Estimated by a model fitted to DFT

Calculations on vacancy-assisted Cl on O sites (with V_O) in charge state -1 in tetragonal ZrO2 with surrogate r2SCAN yield an activation energy for migration of 3.72 eV. With ML-r²SCAN, we obtain for vanadium hopping between interstitial positions in β-gallium oxide (q=+4) a migration barrier of 1.02 eV. Calculations on H in interstitial configuration with charge -1 in rhombohedral LaAlO3 with ML-estimated r2SCAN yield an energy barrier for diffusion (excluding formation) of 0.9 eV. Calculations on the Bi_Si–V_Si complex carrying total charge +3 in SiC in P63mc (4H) with estimated r2SCAN yield a hopping barrier for long-range diffusion of 6.28 eV.